At the ML-r2SCAN meta-GGA level, amorphous Fe66Ni17La17 (remark: a learned potential made the glass; the modulus is about 15% above a fully relaxed glass's) shows an elastic modulus (E) of 79 GPa. At the ML-HSE06 hybrid DFT level, KCa4(BO3)3 (P-1) shows a predicted electronic band gap of 6.29 eV. According to ML-r2SCAN+rVV10, amorphous Hf38Y37B25 oxide (remark: a learned potential made the glass) has a formation energy of -3.55 eV atom⁻¹. At the ML-r2SCAN+rVV10 level, DyTiO3Cl (C2/m) (remark: 4f levels left out) shows a predicted electronic band gap of 3.75 eV. At the ML-HSE06 + SOC level, GaAs0.9375P0.0625/CdS on GaAs(001) (remark: this method failed a lab check) shows a valence band offset ΔEv (positive if lower in the second layer) of 1.32 eV. According to ML-r2SCAN+U+rVV10, the RaCaCrF7(111) surface (P21/c) has an ionization energy of 6.44 eV. At the ML-r2SCAN meta-GGA level, Ca6ZrO8 (Fm-3m) shows a CBM effective mass of 0.82 mₑ. According to ML-r2SCAN meta-GGA, NiCo4S8 (F-43m) has an E_f of -0.45 eV atom⁻¹.